amorphous germanium-antimony-selenium-sulfur (13 at.% Ge, 10 at.% Sb, 74 at.% Se and 3 at.% S)
functional: ML-r2SCAN+rVV10
remark: a learned potential made the glass
formation energy per atom (E_form): -0.08 eV per atom

Cu3Al(100)/YSF(0001)
functional: ML-r2SCAN+rVV10 with HSE06 band edges
remark: this method failed a lab check
Ec − EF at the interface: 0.94 eV

Sc2TiWRu4 (01-15) (R-3m)
functional: ML-r2SCAN
surface energy γ: 2.64 J/m2

NbNi3/c-BN(110) stack
functional: ML-r2SCAN
interface energy: 3.79 J/m2

Zn0.875Cd0.125S0.3125Se0.6875/AlP heterostructure on GaAs(001)
functional: ML-HSE06 with spin–orbit coupling
remark: this method failed a lab check
CBO (AlP − Zn0.875Cd0.125S0.3125Se0.6875): -0.19 eV

Eu3Al6Ge (021) (Cmmm)
functional: ML-r2SCAN
surface energy γ: 0.97 J/m2

ordered In0.5Ga4.5TeAu (C2/c)
functional: ML-r2SCAN
shear elastic modulus: 19.0 GPa

Li3Al3Te2O12 (110) (Ia-3d)
functional: ML-r2SCAN+U
surface energy γ: 1.70 J/m2